formula  symmetry  functional  estimated band gap [eV]
ZnN2O6  R-3  ML-r2SCAN  3.49